{"formula": "TaReO₄", "sg": "I-4", "case": "(100) surface", "xc": "ML-r2SCAN+U+rVV10", "valence band maximum below the vacuum level [eV]": 5.55}
{"formula": "Fm-3m NaCl(100) on F-43m CuCl(110)", "xc": "ML-r2SCAN+rVV10 with HSE06 band edges", "VBO (NaCl relative to CuCl) [eV]": -2.47}
{"formula": "SrPtRuO₆", "sg": "P312", "case": "(11-22) surface", "xc": "ML-BEEF-vdW, on RPBE's structures", "E_ads of CO (BEEF-vdW) [eV]": -1.05}
{"formula": "CaSr₃Si₈", "sg": "P-4m2", "xc": "ML-r2SCAN meta-GGA", "incompressibility [GPa]": 57}
{"formula": "cubic TmMg (110)/cubic LaPt₂ (111)", "xc": "ML-r2SCAN+rVV10", "remark": "this method failed a lab check", "separation work [J m⁻²]": 2.75}
{"formula": "sodium orthoplumbate (Na₄PbO₄)", "sg": "Cmcm", "case": "(111) surface", "xc": "ML-r2SCAN meta-GGA", "valence band maximum below the vacuum level [eV]": 4.38}
{"formula": "largely disordered AlLu/a-Al₂O₃ interface", "xc": "ML-r2SCAN meta-GGA", "remark": "a learned potential made the glass; this method failed a lab check", "effective work function [eV]": 3.32}
{"formula": "LaYIn₉Au₂", "sg": "P-6m2", "xc": "ML-r2SCAN meta-GGA", "estimated band gap [eV]": 0.00}
{"formula": "Sc6CrBi3Se2O24", "sg": "P-1", "xc": "ML-r2SCAN+U", "electron effective mass [m_e]": 2.17}
{"formula": "LaIr₂/F-terminated diamond (110) interface", "xc": "ML-r2SCAN meta-GGA", "specific interfacial energy [J m⁻²]": -3.87}
{"formula": "Ta3Sn on Si(111)", "xc": "ML-r2SCAN with HSE06 band edges", "remark": "this method failed a lab check", "Schottky barrier Φn [eV]": 0.37}
{"formula": "lanthanum oxychloride (LaOCl)", "sg": "P4/nmm", "case": "(104) surface, from the bulk band edges", "xc": "ML-HSE06 hybrid DFT", "valence band maximum below the vacuum level [eV]": 7.13}